# Surrogate-model predictions for materials that may not exist (not first-principles results)

[ML-RPBE] Sc6Ni3Ag6Pt4Rh3 in C2, (110) surface: adsorption energy of atomic hydrogen at the GGA-RPBE level = -0.52 eV